ML-r2SCAN with hybrid band edges predicts that the Si0.8Tm0.2O1.9/GaN insulator-semiconductor interface (remark: a learned potential made the glass; this method failed a lab check; 4f levels left out) has an electron tunneling barrier of 3.56 eV.
ML-r2SCAN with hybrid band edges gives amorphous Ta1O2.14N0.24 on monolayer WS2 (remark: a learned potential made the glass; this method failed a lab check) an electron tunneling barrier of 0.52 eV.
ML-r2SCAN with hybrid band edges predicts that the Ti0.5Y0.5O1.27N0.32/GaN insulator-semiconductor interface (remark: a learned potential made the glass; this method failed a lab check) has an electron tunneling barrier of 0.79 eV.
ML-r2SCAN with hybrid band edges predicts that amorphous Hf0.8Al0.2O1.9 on Ge (remark: a learned potential made the glass; this method failed a lab check) has an electron tunneling barrier of 2.79 eV.
ML-r2SCAN with hybrid band edges predicts that the Nb0.8P0.2O2.5/SiGe insulator-semiconductor interface (remark: a learned potential made the glass; this method failed a lab check) has an electron tunneling barrier of 0.55 eV.
ML-r2SCAN with hybrid band edges predicts that the B2Si2O7/1L WS2 insulator-semiconductor interface (remark: a learned potential made the glass; this method failed a lab check) has an electron tunneling barrier of 3.23 eV.
ML-r2SCAN with hybrid band edges gives amorphous Al0.6Tm0.4O1.5 on Ge (remark: a learned potential made the glass; this method failed a lab check; 4f levels left out) an electron tunneling barrier of 2.88 eV.
ML-r2SCAN with hybrid band edges gives the Nb0.7Ti0.3O2.35/4H-SiC insulator-semiconductor interface (remark: a learned potential made the glass; this method failed a lab check) an electron tunneling barrier of -0.22 eV.
ML-r2SCAN with hybrid band edges predicts that the B0.8Si0.2O1.37N0.15/4H-SiC insulator-semiconductor interface (remark: a learned potential made the glass; this method failed a lab check) has an electron tunneling barrier of 3.57 eV.
ML-r2SCAN with hybrid band edges gives the Hf0.5Ga0.5O1.5N0.17/GaN insulator-semiconductor interface (remark: a learned potential made the glass; this method failed a lab check) an electron tunneling barrier of 1.28 eV.
ML-r2SCAN with hybrid band edges predicts that the Y2Zr2O7/1L WS2 insulator-semiconductor interface (remark: a learned potential made the glass; this method failed a lab check) has an electron tunneling barrier of 2.51 eV.
ML-r2SCAN with hybrid band edges gives the Ti0.8Nb0.2O2.1/1L MoS2 insulator-semiconductor interface (remark: a learned potential made the glass; this method failed a lab check) an electron tunneling barrier of 0.42 eV.
ML-r2SCAN with hybrid band edges gives the Al0.8Hf0.2O1.6/GaAs insulator-semiconductor interface (remark: a learned potential made the glass; this method failed a lab check) an electron tunneling barrier of 2.34 eV.
ML-r2SCAN with hybrid band edges gives the BeO/GaAs insulator-semiconductor interface (remark: a learned potential made the glass; this method failed a lab check) an electron tunneling barrier of 3.48 eV.
ML-r2SCAN with hybrid band edges predicts that the Ba0.8Zr0.2O1.2/Si insulator-semiconductor interface (remark: a learned potential made the glass; this method failed a lab check) has an electron tunneling barrier of 1.07 eV.
ML-r2SCAN with hybrid band edges gives the Ca0.7Ti0.3O1.3/InAs insulator-semiconductor interface (remark: a learned potential made the glass; this method failed a lab check) an electron tunneling barrier of 3.24 eV.
ML-r2SCAN with hybrid band edges gives amorphous Sr0.7Ge0.3O1.3 on monolayer WS2 (remark: a learned potential made the glass; this method failed a lab check) an electron tunneling barrier of 2.84 eV.
ML-r2SCAN with hybrid band edges gives the Si2Ta2O9/1L WSe2 insulator-semiconductor interface (remark: a learned potential made the glass; this method failed a lab check) an electron tunneling barrier of 0.55 eV.
ML-r2SCAN with hybrid band edges predicts that amorphous NdBO3 on GaN (remark: a learned potential made the glass; this method failed a lab check; 4f levels left out) has an electron tunneling barrier of 2.55 eV.
ML-r2SCAN with hybrid band edges predicts that the Lu0.7Sn0.3O1.65/GaAs insulator-semiconductor interface (remark: a learned potential made the glass; this method failed a lab check) has an electron tunneling barrier of 0.68 eV.
ML-r2SCAN with hybrid band edges gives amorphous HfO2 on 3C-SiC (remark: a learned potential made the glass; this method failed a lab check) an electron tunneling barrier of 2.42 eV.
ML-r2SCAN with hybrid band edges, after melting in r2SCAN predicts that amorphous Hf0.5Sc0.5O1.5N0.17 on GaAs (remark: this method failed a lab check) has an electron tunneling barrier of 1.83 eV.
ML-r2SCAN with hybrid band edges predicts that amorphous Hf0.6Zn0.4O1.6 on SiGe (remark: a learned potential made the glass; this method failed a lab check) has an electron tunneling barrier of 1.46 eV.
ML-r2SCAN with hybrid band edges predicts that the Ti0.8La0.2O1.38Dy0.35/4H-SiC insulator-semiconductor interface (remark: a learned potential made the glass; this method failed a lab check; 4f levels left out) has an electron tunneling barrier of -0.19 eV.
ML-r2SCAN with hybrid band edges predicts that the Al0.7Ga0.3O1.5/SiGe insulator-semiconductor interface (remark: a learned potential made the glass; this method failed a lab check) has an electron tunneling barrier of 1.11 eV.
ML-r2SCAN with hybrid band edges predicts that amorphous Si0.9Hf0.1O2 on InGaP2 (remark: a learned potential made the glass; this method failed a lab check) has an electron tunneling barrier of 3.81 eV.
ML-r2SCAN with hybrid band edges gives the B0.6Sc0.4O1.5/1L WS2 insulator-semiconductor interface (remark: a learned potential made the glass; this method failed a lab check) an electron tunneling barrier of 2.40 eV.
ML-r2SCAN with hybrid band edges predicts that the Al0.5Ge0.5N1.17/GaN insulator-semiconductor interface (remark: a learned potential made the glass; this method failed a lab check) has an electron tunneling barrier of 0.79 eV.
ML-r2SCAN with hybrid band edges gives the Ge2B2O7/4H-SiC insulator-semiconductor interface (remark: a learned potential made the glass; this method failed a lab check) an electron tunneling barrier of 1.49 eV.
ML-r2SCAN with hybrid band edges gives the Al0.8Ho0.2O1.5/Si insulator-semiconductor interface (remark: a learned potential made the glass; this method failed a lab check; 4f levels left out) an electron tunneling barrier of 1.62 eV.
ML-r2SCAN with hybrid band edges gives the Zr0.7La0.3O1.85/GaN insulator-semiconductor interface (remark: a learned potential made the glass; this method failed a lab check) an electron tunneling barrier of 1.54 eV.
ML-r2SCAN with hybrid band edges predicts that the Be2Ta2O7/Si3Ge insulator-semiconductor interface (remark: a learned potential made the glass; this method failed a lab check) has an electron tunneling barrier of 1.17 eV.